Properties predicted by machine learning for materials that may not exist (not first-principles results).

[ML-HSE06] tetragonal Co₂RhTaO₆ [I4/m], antisite Rh on the Co sublattice (RhCo) (remark: further charges may be stable): (0/-) thermodynamic transition level above the valence band edge = 2.03 eV
[ML-HSE06] orthorhombic VO(AsO₄) [Pnma]: static relative permittivity = 10.4
[ML-HSE06, on the structure from r2SCAN] orthorhombic CdP₂O₆ [Ccc2]: high-frequency dielectric constant (HSE06) = 2.53
[ML-r2SCAN] Zn2InGa6 [C2/m]: estimated band gap = 0.00 eV
[ML-r2SCAN+rVV10] monoclinic Rb₃LaBi₂Se₆ [C2/m]: estimated band gap = 2.37 eV
[ML-r2SCAN+rVV10 with HSE06 band edges] Ag(001) on a LiNbO₃(11−20) (lithium niobate type) substrate: electron Schottky barrier = 0.69 eV
[ML-r2SCAN+rVV10] amorphous 43ZrO₂·40.7HfO₂·16.3Al₂O₃ (remark: a learned potential made the glass): Young modulus = 146 GPa
[ML-HSE06+SOC] In₀.₁₈₇₅Al₀.₁₈₇₅Ga₀.₆₂₅As/In₀.₃₇₅Al₀.₆₂₅As₀.₇₅P₀.₂₅ heterojunction on a (001) InP substrate (remark: this method failed a lab check): conduction band step from In₀.₁₈₇₅Al₀.₁₈₇₅Ga₀.₆₂₅As to In₀.₃₇₅Al₀.₆₂₅As₀.₇₅P₀.₂₅ = 0.49 eV
[ML-r2SCAN+rVV10 with HSE06 band edges] Al(111) on Cu2O(111) (cuprite structure): electron Schottky barrier = 0.84 eV
[ML-HSE06] triclinic La₂W₂O₉, O vacancy (VO) (remark: further charges may be stable): (+/0) thermodynamic transition level above the valence band edge = 3.98 eV
[ML-r2SCAN] monoclinic Sr₃Pd₄As₄ [C2/m]: ħω_p = 3.23 eV
[ML-r2SCAN with HSE06 band edges] film of NbIr₃ on InAlAs₂(110) (remark: this method failed a lab check): electron Schottky barrier = 0.49 eV
[ML-r2SCAN with HSE06 band edges] film of Nb₃Pt on GaN(10-10) (remark: this method failed a lab check): electron Schottky barrier = 0.86 eV
[ML-HSE06] BeSi4O9 [P42] (remark: without LO-TO splitting): maximum zone-center phonon frequency (no LO-TO splitting) = 1272 cm-1
[ML-HSE06] BiCuMgO3 [P21/m], (001) surface, from the bulk band edges: ionisation energy = 4.97 eV
[ML-r2SCAN on a learned potential's paths] hexagonal Y₁₀Hf₈O₃ [P6/mmm], O diffusion via vacancies, path: the easiest: migration barrier Em = 2.58 eV
[ML-r2SCAN+rVV10] amorphous Zr47La38Pt15 oxide (remark: a learned potential made the glass): E_form = -3.41 eV/atom
[ML-r2SCAN] hexagonal Cs₈TaNb₇O₁₆ [P6₃/mmc], temperature: 300: average lattice thermal conductivity κL at 300 K without isotope scattering (Boltzmann transport equation, r2SCAN) = 6.3 W/mK
[ML-r2SCAN] tetragonal Lu₂Hf₃GaNi [I4/m]: ΔHf = -0.26 eV/atom
[ML-r2SCAN+rVV10] triclinic Mg₃InGa₅As₄P₄(1 1 0) surface [P1], from the bulk band edges: ionisation energy = 5.31 eV
[ML-HSE06] orthorhombic Sr₂Fe₂O₅ [Pbam]: optical dielectric constant = 4.48
[an ML model of the study of a defect (r2SCAN, against HSE06's band edges)] orthorhombic MgB₇ [Imma], substitutional Al on the Mg site (AlMg) (remark: further charges may be stable): energy of formation of the defect with the Fermi energy at the gap centre, in the growth limit that favours it = 0.72 eV
[ML-r2SCAN] orthorhombic ZrCu₃(0 0 1) surface [Cmcm]: E_vac − EF = 4.29 eV
[ML-r2SCAN+rVV10 with HSE06 band edges] monoclinic Be₃Te₂S [Cc], Te vacancy (VTe), at the allowed chemical potentials that minimize its formation energy (remark: further charges may be stable): defect formation enthalpy with the Fermi energy at midgap = 3.45 eV